Estimates from a network trained on simulations for possibly hypothetical materials.

Within ML-r²SCAN+rVV10, B2 PrHg (110)/cubic ThO2 (111), fit 2 (remark: this method failed a lab check) is found to have an ideal work of separation of 1.04 J/m2. an InSn2(111) slab (Fm-3m) was studied in ML-r²SCAN, where its E_ads of OH (r2SCAN) equals -0.01 eV. Within ML-r²SCAN, GeRu5Ga4 (P4/mmm) is found to have an intraband plasma frequency of 6.47 eV. Tb at the Pb position in PbTiO3 (I4/m) (optimal growth conditions for forming the defect) was studied in ML-r²SCAN with HSE06 band edges (remark: further charges may be stable), where its energy of defect formation with the Fermi level at the gap centre equals 0.33 eV. Within ML-r²SCAN, a Ni3CuBe2(221) slab (P4/mmm) is found to have a vacuum work function of 4.79 eV. Li12Ti11TcGe2O38F3 (P-3m1) was studied in ML-r²SCAN, where its G equals 63 GPa. a Ni6AlSi(110) slab (Fm-3m) was studied in ML-r²SCAN, where its vacuum work function equals 4.41 eV. Within ML-HSE06, PtAu5Zn2 (I4/mcm) is found to have a predicted electronic band gap of 0.00 eV.